crystal, method, remark, work of separation [J/m²]
P21/m TaSe3(001) on Pnma LaBO3(011), ML-r²SCAN+rVV10, this method failed a lab check, 0.34
"δ-NbN (100)/Pb (100) (Fd-3m) junction, fit 2", ML-r²SCAN+rVV10, this method failed a lab check, 1.05
SnTe (110)/GdTaO4 (001) junction, ML-r²SCAN+rVV10, this method failed a lab check, 0.44
Im-3 IrP3(100) on P63/mmc Ti2AlC(0001), ML-r²SCAN+rVV10, this method failed a lab check, 4.35
MgO (100)/Ru (0001) junction, ML-r²SCAN+rVV10, this method failed a lab check, 1.12
Pbcn AlTaO4(001) on Fm-3m PbSe(100), ML-r²SCAN+rVV10, this method failed a lab check, 0.42
KF (100)/Pb3O4 (100) junction, ML-r²SCAN+rVV10, this method failed a lab check, 0.33
HfN (100)/CaS (100) junction, ML-r²SCAN+rVV10, this method failed a lab check, 0.76